Q: What does ML-r2SCAN+rVV10 with HSE06 band edges give for Cu(111) deposited on KBr(001)?
A: The n-type Schottky barrier height is 2.43 eV.

Q: What does ML-HSE06 give for KRbNa2F4 (space group Pna21, #33)?
A: The predicted energy band gap is 7.97 eV.

Task: estimate the ML-r2SCAN result for SrCaMgF6 (space group P-31c).
Answer: static dielectric constant ε_0 6.49

Q: What does ML-r2SCAN+rVV10 give for amorphous Sb15As30Ge9Se46 (remark: a learned potential made the glass)?
A: The modulus of elasticity in tension is 19.1 GPa.

Task: estimate the ML-r2SCAN+rVV10 result for a MoSi2(001) (I4/mmm)/C(111) (Fd-3m) stack (remark: this method failed a lab check).
Answer: work per unit area to separate the interface into two free surfaces 5.17 J m⁻²

Q: What does ML-r2SCAN give for Li2TaPSe4 (space group P-6m2)?
A: The predicted energy band gap is 0.08 eV.

Q: What does ML-r2SCAN give for PrAg2Al3 (space group P6/mmm, #191)?
A: The ρ(300 K) is 17.5 μΩ·cm.

Q: What does ML-DD-RSH-CAM give for a vacancy on the oxygen sublattice (V_O) in barium tungstate (BaWO4) (space group I41/a, #88) (remark: further charges may be stable)?
A: The (+/0) charge transition level above the VBM is 4.62 eV.

Q: What does ML-r2SCAN give for YLu3Sn2Au2 (space group Imm2, #44)?
A: The predicted energy band gap is 0.00 eV.

Task: estimate the ML-r2SCAN+rVV10 with HSE06 band edges result for the ML MoTe2/Ag(100) interface (remark: this method failed a lab check).
Answer: n-type Schottky barrier height 0.47 eV

Q: What does ML-PBEsol + spin-orbit coupling give for Pd3BiO (space group Pm-3m, #221)?
A: The ρ(300 K) is 56 μΩ·cm.

Task: estimate the ML-HSE06 + spin-orbit coupling result for Al0.125Ga0.875As0.375P0.625/In0.375Ga0.625P0.9375Sb0.0625 on GaP(001) (remark: this method failed a lab check).
Answer: valence band offset (first layer relative to the second layer) -0.24 eV

Q: What does ML-r2SCAN+rVV10 give for Mg2HfN2 (space group R-3m, #166)?
A: The bulk modulus K is 125 GPa.

Q: What does ML-r2SCAN+rVV10 give for Mg3CdCu8Si4Se16 (space group P2/c, #13)?
A: The effective hole mass is 1.33 m₀.

Task: estimate the ML-HSEsol result for Na2Sr4SiSnPb4S8 (space group P-1, #2) (remark: without LO-TO splitting).
Answer: highest optical phonon frequency at Γ 432 cm⁻¹

Q: What does ML-r2SCAN+rVV10 give for amorphous C37B31N32 (3.153 g/cc) (remark: a learned potential made the glass)?
A: The modulus of elasticity in tension is 586 GPa.

Q: What does ML-r2SCAN+rVV10 give for La3MnH3WSO13 (space group P43, #78)?
A: The effective hole mass is 23.2 m₀.

Task: estimate the ML-r2SCAN+rVV10 result for PbAuO2F (space group P4/nmm).
Answer: modulus of elasticity in shear 19.0 GPa

Task: estimate the ML-r2SCAN result for ZnH33C19N3O8 (space group P1, #1).
Answer: electronic dielectric permittivity ε_el (r2SCAN meta-GGA) 2.41

Q: What does ML-r2SCAN+rVV10 give for a neutral In vacancy in NaInP (space group C2/m) (In-rich)?
A: The formation enthalpy is 2.43 eV.

Task: estimate the ML-HSE06 + spin-orbit coupling result for the Al0.125Ga0.875Sb/MgS heterojunction on GaSb(001) (remark: this method failed a lab check).
Answer: valence band offset (first layer relative to the second layer) 2.45 eV

Task: estimate the ML-r2SCAN+rVV10 result for amorphous Si0.8Mg0.2O1.47N0.22 (remark: a learned potential made the glass).
Answer: formation energy -2.68 eV per atom

Q: What does ML-r2SCAN give for B2AlBiO6 (space group P1, #1)?
A: The ion-clamped dielectric constant is 3.53.

Q: What does ML-r2SCAN+U give for Sr3MnO5 (space group I4/mmm, #139) (remark: without LO-TO splitting)?
A: The highest optical phonon frequency at Γ is 626 cm⁻¹.